Values estimated by a neural network for possibly hypothetical materials.

| Crystal | Symmetry | Method | Remark | Glass limit of κ_lat [W/m·K] |
|---|---|---|---|---|
| SrAu4 intermetallic | No. 87 | ML-r2SCAN | probably metallic, and in good metals electrons carry most of the heat | 0.334 |
| gadolinium chromium cobalt silicide Gd3Cr2Co4Si6 | No. 164 | ML-r2SCAN | probably metallic, and in good metals electrons carry most of the heat | 1.15 |
| vanadium rhodium silicide V2Rh3Si | No. 65 | ML-r2SCAN | probably metallic, and in good metals electrons carry most of the heat | 1.35 |
| magnesium niobium oxide MgNbO4 | No. 30 | ML-r2SCAN+U | - | 1.56 |
| manganese titanium nitride MnTiN2 | No. 141 | ML-r2SCAN | probably metallic, and in good metals electrons carry most of the heat | 2.28 |
| Ba4GdHoIn2Se10 | No. 36 | ML-r2SCAN+rVV10 | - | 0.431 |
| In2MgS3Se3Te | No. 43 | ML-r2SCAN | - | 0.450 |
| hafnium tin antimonide Hf6SnSb | No. 200 | ML-r2SCAN | probably metallic, and in good metals electrons carry most of the heat | 0.554 |
| Co5NiGa6 intermetallic | No. 65 | ML-r2SCAN | probably metallic, and in good metals electrons carry most of the heat | 1.27 |
| Ca2PdAu | Amm2 | ML-r2SCAN | probably metallic, and in good metals electrons carry most of the heat | 0.492 |
| InAuAl | Cm | ML-r2SCAN | probably metallic, and in good metals electrons carry most of the heat | 0.554 |
| MgCr9Cd3Sn2Te2S21 | P-1 | ML-r2SCAN | - | 0.705 |
| RhSi5Sr | No. 119 | ML-r2SCAN | probably metallic, and in good metals electrons carry most of the heat | 1.02 |
| ZrCoPd2W4O16 | C2 | ML-r2SCAN+U | - | 1.15 |
| aluminum vanadium nickel antimonide Al3V5Ni7Sb3 | No. 187 | ML-r2SCAN | probably metallic, and in good metals electrons carry most of the heat | 1.05 |
| CaO6Sm2Te | No. 14 | ML-r2SCAN+U | - | 1.05 |
| Ba5Pt4Rh intermetallic | No. 12 | ML-r2SCAN | probably metallic, and in good metals electrons carry most of the heat | 0.319 |
| Rh3Sb4Te4 | No. 155 | ML-r2SCAN | probably metallic, and in good metals electrons carry most of the heat | 0.637 |
| Sc18Al4Zn3Co8 intermetallic | No. 12 | ML-r2SCAN | probably metallic, and in good metals electrons carry most of the heat | 0.94 |
| CaAg3Al5 intermetallic | No. 63 | ML-r2SCAN | probably metallic, and in good metals electrons carry most of the heat | 0.766 |
| Ba21In5Ga14Ge31 | P-6 | ML-r2SCAN | probably metallic, and in good metals electrons carry most of the heat | 0.507 |
| Cr5Si2O12 | P-1 | ML-r2SCAN+U | - | 2.11 |
| B2MgNaSi | No. 166 | ML-r2SCAN | probably metallic, and in good metals electrons carry most of the heat | 1.51 |
| Al3Li3Nd2O9 | No. 14 | ML-r2SCAN | - | 1.54 |